## CdSe/In0.0625Al0.4375Ga0.5As0.25Sb0.75 on In0.375Al0.625Sb(001)
ML-HSE06 with spin–orbit coupling results
remark: this method failed a lab check
conduction band step from the first layer to the second layer: 0.66 eV

## FeH10P4O16 (space group P-1)
ML-r2SCAN+U+rVV10 and HSE06 results
optical dielectric constant: 2.39

## MnSbTe2 (space group R-3m)
ML-r2SCAN results
enthalpy of formation: -0.23 eV per atom

## Sr(001) on Nb2O5(110) (B-type pentoxide structure)
ML-r2SCAN+rVV10 results
remark: this method failed a lab check
interface separation energy: 2.15 J/m2

## amorphous B89N11
ML-r2SCAN results
remark: a learned potential made the glass; the modulus is about 15% above a fully relaxed glass's
elastic modulus: 236 GPa

## Ti(10-11)/monolayer PtTe2
ML-r2SCAN+rVV10 with HSE06 band edges results
remark: this method failed a lab check
n-type barrier height: 1.17 eV

## PtGeNbO6 (space group P42nm)
ML-HSE06 results
predicted Eg: 1.61 eV

## amorphous Ti0.41Y0.3W0.29OxNy (N/(N+O) = 0.24)
ML-r2SCAN+rVV10 results
remark: a learned potential made the glass
elastic modulus: 111 GPa

## TaTc (space group Pm-3m), (110) surface
ML-r2SCAN results
specific surface energy: 3.20 J/m2

## SbS2H (001) surface (space group P21/m)
ML-r2SCAN results
ionization potential: 5.74 eV

## C20H16N2 (space group P21)
ML-HSE06 results
predicted Eg: 3.42 eV

## MgCdSe2 (space group Pmc21)
ML-r2SCAN+rVV10 results
remark: without LO-TO splitting
highest-frequency Γ mode without LO–TO splitting: 294 cm^-1